Surrogate-model predictions

crystal & functional & remark & work of separation [J/m²] \\
\hline
hafnium diboride (101̄1) [P6/mmm]/PrHg(110) [Pm3̄m] interface & ML-predicted r2SCAN+rVV10 & - & 2.25 \\
dimolybdenum nitride (101) with a CuAu(101) overlayer & ML-predicted r2SCAN+rVV10 & this method has passed no lab check, and failed one on pairs that react & 2.68 \\
platinum(110) [Fm3̄m]/PdGa(110) [P2₁3] interface & ML-predicted r2SCAN+rVV10 & - & 4.37 \\
ytterbium disilicide (112̄0) [P6/mmm]/Zr₅Ge₃(0001) [P6₃/mcm] interface & ML-predicted r2SCAN+rVV10 & - & 2.76 \\
tungsten(110) [Im3̄m]/calcium bromide (010) [Pnnm] interface & ML-predicted r2SCAN+rVV10 & this method failed a lab check: work of separation & 0.71 \\
dihafnium silicide (211) [I4/mcm]/silver subfluoride (101̄0) [P3̄m1] interface & ML-predicted r2SCAN+rVV10 & - & 3.17 \\
copper disulfide (110) [Pa3̄]/calcium orthostannate (010) [Pbam] interface & ML-predicted r2SCAN+rVV10 & this method failed a lab check: work of separation & 1.14 \\
Fm-3m Au(100) on I4/mmm Ba4Sb2O(001) & ML-predicted r2SCAN+rVV10 & this method failed a lab check: work of separation & 1.22 \\
copper(100) [Fm3̄m]/Ba₃GeO(010) [Pnma] interface & ML-predicted r2SCAN+rVV10 & this method failed a lab check: work of separation & 1 \\
sodium(110) [Im3̄m]/cadmium selenide (110) [F4̄3m] interface & ML-predicted r2SCAN+rVV10 & this method failed a lab check: work of separation & 0.84 \\
Im-3m Mo(110) on Pnnm PtO2(010) & ML-predicted r2SCAN+rVV10 & this method failed a lab check: work of separation & 4.9 \\
V₃B₂(100) [P4/mbm]/indium nitride (112̄0) [P6₃mc] interface & ML-predicted r2SCAN+rVV10 & this method failed a lab check: work of separation & 4.16 \\
I41/amd YPO4(100) on P63mc CdS(10-10) & ML-predicted r2SCAN+rVV10 & - & 0.47 \\
Cmcm TiSi2(010) on Pca21 ZrO2(100) & ML-predicted r2SCAN+rVV10 & this method failed a lab check: work of separation & 2.41 \\
Cu₃Au(111) [Pm3̄m]/YPt₂(111) [Fd3̄m] interface & ML-predicted r2SCAN+rVV10 & - & 3.15 \\
copper(110) [Fm3̄m]/lithium selenide (110) [Fm3̄m] interface & ML-predicted r2SCAN+rVV10 & this method failed a lab check: work of separation & 1.16 \\
Ta₄AlC₃(0001) [P6₃/mmc]/SrTl(111) [Pm3̄m] interface & ML-predicted r2SCAN+rVV10 & - & 2.29 \\
scandium monogermanide (001) [Cmcm]/AgScSe₂(101̄0) [P3̄m1] interface & ML-predicted r2SCAN+rVV10 & this method failed a lab check: work of separation & 1.24 \\
lutetium monosulfide (100) [Fm3̄m]/zinc thiogallate (100) [I4̄] interface & ML-predicted r2SCAN+rVV10 & this method failed a lab check: work of separation & 1.15 \\
SrCaSn(001) [Pnma]/NaMgAs(001) [P4/nmm] interface & ML-predicted r2SCAN+rVV10 & - & 0.65 \\
magnesium hydride (110) [P4₂/mnm]/tantalum pentoxide (110) [C2/c] interface & ML-predicted r2SCAN+rVV10 & - & 0.84 \\
PdCoO₂(011̄2) with a rhenium(0001) overlayer & ML-predicted r2SCAN+rVV10 & this method has passed no lab check, and failed one on pairs that react & 2.81 \\
Ba₂ZnBi₂(011) [Ibam]/RbSmS₂(0001) [R3̄m] interface & ML-predicted r2SCAN+rVV10 & - & 0.31 \\
FeAl₆(100) [Cmcm]/ScPdSb(110) [F4̄3m] interface & ML-predicted r2SCAN+rVV10 & this method failed a lab check: work of separation & 2.22 \\